Machine-learning estimates, not calculations

* monoclinic HfO2, As substituting for O next to N replacing an O atom: ML-predicted HSE06 binding energy of the complex formed via As_O(+5) + N_O(+1) → As_O–N_O(+6) 2.3 eV
* Si, complex of an interstitial vanadium atom and an interstitial vanadium atom: ML-HSE06 E_bind (positive = bound) for p-type limit, E_F = E_v -0.17 eV
* wurtzite GaN, nearest-neighbor pair of substitutional P on the N sublattice and P at a Ga site: estimated HSE06 neutral complex dissociation energy 1.04 eV
* β-Ga2O3, Te occupying one O site adjacent to substitutional Mo on the Ga site: ML-predicted HSE06 (remark: shallow levels aren't counted) CBM-referenced depth of ε(+5/+3) 3.35 eV
* α-Al2O3 [R-3c], first-neighbour pair formed by Cl at a site normally held by O and a single Li interstitial: ML-estimated HSE06 (remark: shallow levels aren't counted) transition level above valence band (+2/0) 6.92 eV
* 3C-SiC, complex of a single Hf atom replacing C and interstitial Be at nearest-neighbour separation: estimated HSE06 binding energy of the +2 complex 0.97 eV
* monoclinic ZrO2, F replacing an O atom next to Na at a Zr site: ML-predicted HSE06 binding energy (positive if they attract) (Fermi level at the host's own trapped hole's level) 0.33 eV
* bixbyite In2O3, substitutional Ca on the In site directly beside a single B atom replacing In: ML-predicted HSE06 (remark: shallow levels aren't counted) ε(+1/0) − E_V 0.57 eV